Predictions of a model fitted to DFT:

1. Zr(0001) in contact with Ti5Si3(10−10): ML-r2SCAN+rVV10 (remark: this method failed a lab check) work of separation (WoS) 3.87 J/m^2
2. W(110) in contact with VSi2(11−21): ML-r2SCAN+rVV10 (remark: this method failed a lab check) work of separation (WoS) 4.76 J/m^2